Estimates, from a fitted model

# ML-estimated highest Raman-active frequency [wavenumbers]; ML-estimated shear modulus μ [gigapascals]; ML-estimated Debye characteristic temperature [K]; ML-estimated average volume per atom [Å³]
Al7Bi2H9C2: 1907 29 354 14.22
SnMgSe2: 240 23 239 24.5
Ca0.1La1.9C2.949: 1243 41 343 17.20
K2NaIn0.95Ce0.05F6: 527 22 335 15.76
TeO4: 941 44 354 13.43
Mo2NiNbNa3O9: 814 55 461 11.49
Mo2AgSc10RbN14: 776 90 545 12.64
FMnS3: 562 18 273 19.33
Tm3SbP2: 280 52 290 24.0
K2NaSc0.98Cr0.02F6: 524 26 407 15.12
Ca2Li2Ge2O7: 827 40 475 12.44
GaKTe2: 227 12 164 32.2
Na4Mn3Cl10: 270 12 249 23.4
Te2Sn3Cl2: 195 15 172 30.0
C2/m Fe2Eu2P3: 366 47 323 19.21
Ge0.76Sn0.24: 275 39 305 25.1
P4/nmm SrSnF4: 461 20 257 16.07
R-3m Ca2NI: 423 35 311 22.8
Ba0.4Ca0.6Mn2As2: 252 31 267 22.3
H2PtN2: 2684 33 307 9.10
TlLiS2: 411 15 217 23.2
BeAl1.9917Cr0.0067Sr0.0006Fe0.001O4: 902 160 1044 8.15
EuI3: 144 8 116 39.8
R32 PrAl3(AuO3)4: 771 64 382 11.79